Compound; Symmetry; Case; Theory; Result
Y3MgSi3N2; R-3m; -; ML-r²SCAN; estimated band gap 0.00 eV
Zn3B16PtRh4; Fmmm; -; ML-r²SCAN; E_f -0.10 eV/atom
orthorhombic Li2FeSe2; Ibam, no. 72; -; ML-r2SCAN and HSE06; high-frequency dielectric constant 5.49
(20-1) monoclinic Ba2NiMoO6 surface; C2/m, no. 12; from the bulk band edges; ML-r2SCAN+U; ionisation energy 4.84 eV